These calculated values have been blurred a little, so none is exact.

With approximate r2SCAN (Ansatz, on VASP's structure), the change in electron Schottky barrier height for a substitutional tin impurity at the a-Ti0.33(Si,Ge)0.67-on-Si0.5Ge0.5 contact (sample 4, atomic plane 4, Si site 1, first shell of 1 Ge and 3 Si) is about 0.00 eV.
Within the approximate HSE06 with spin–orbit coupling approximation, the change in electron Schottky barrier height for the Al-doped a-Pt0.50Si0.50/Si contact (sample 2, dopant on Si site 4 in plane 2, with 4 Si neighbors) takes the value 0.13 eV.
This section concerns a substitutional indium impurity at the a-Ti0.50(Si,Ge)0.50-on-Si0.5Ge0.5 contact (sample 17, atomic plane 4, Si site 1, first shell of 2 Ge and 2 Si), whose change in electron Schottky barrier height in approximate r2SCAN (VASP, relaxed) is about 0.8 eV.
Evaluating the change in electron Schottky barrier height for Se for Si in plane 2 (site 1, with 4 Si as neighbours) at a contact of amorphous Ti0.50Si0.50 on Si, sample 14 with approximate r2SCAN (VASP, unrelaxed, k points: 4) gives about -0.18 eV.
Applied to C_Ge at the a-Ti0.50(Si,Ge)0.50/Si0.5Ge0.5 contact (plane 3, site 5, 2 Ge + 2 Si neighbours, wide sample 9), approximate HSE06 with spin–orbit coupling gives the change in electron Schottky barrier height as 0.00 eV.
Evaluating the change in electron Schottky barrier height for the Se-doped a-Ti0.50Si0.50/Si contact (sample 19, dopant on Si site 1 in plane 1, with 4 Si neighbors) with approximate HSE06 with spin–orbit coupling gives about -0.20 eV.
We report the approximate r2SCAN (VASP, unrelaxed, k points: 4) change in electron Schottky barrier height for P_Si in the film at the a-Co0.50Si0.50/Si interface (sample 1, site 2, neighbors: 4 Co, 2 Si) as -0.03 eV.
The approximate HSE06 (VASP, unrelaxed, k points: 2) result for the change in electron Schottky barrier height of the B-for-Si substitution in layer 1 of a-Ti0.50Si0.50/Si interface sample 7 (site 3, NN: 4 Ti + 2 Si) is about 0.13 eV.
In the approximate HSE06 with spin–orbit coupling description of C_i in the a-Ti0.33(Si,Ge)0.67 layer of a contact to Si0.5Ge0.5 (site 2, coordination shell of 1 Ti, sample #4), the change in electron Schottky barrier height is about -0.02 eV.
What does approximate r2SCAN (VASP, relaxed) give for the change in electron Schottky barrier height of Sn_Si in the film at the a-Ti0.50Si0.50/Si interface (sample 7, site 11, neighbors: 7 Ti, 2 Si)? -0.1 eV.
The entry for As_Si in the film at the a-Ti0.50Si0.50/Si interface (sample 11, site 7, neighbors: 5 Ti, 3 Si) records the approximate r2SCAN (Ansatz, on VASP's structure) change in electron Schottky barrier height as about -0.1 eV.
The approximate r2SCAN (VASP, relaxed) data give the change in electron Schottky barrier height for Al for Si in the film (site 6, with 5 Ti and 3 Si as neighbours) at a contact of amorphous Ti0.33Si0.67 on Si, sample 1 as -0.04 eV.
In this work, the change in electron Schottky barrier height for the Sn-doped a-Mo0.33Si0.67/Si contact (sample 3, dopant on Si site 1 in plane 5, with 4 Si neighbors) at the approximate r2SCAN (VASP, relaxed) level is about 0.1 eV.
The predicted change in electron Schottky barrier height for the S-for-Ge substitution in layer 2 of a-Ti0.50Ge0.50/Ge interface sample 2 (site 4, NN: 1 Ti + 4 Ge), using approximate r2SCAN (VASP, relaxed), is -0.1 eV.
The approximate r2SCAN (VASP, unrelaxed) data give the change in electron Schottky barrier height for P_Si in the film at the a-Ti0.50Si0.50/Si interface (sample 1, site 5, neighbors: 5 Ti, 3 Si) as about -0.22 eV.
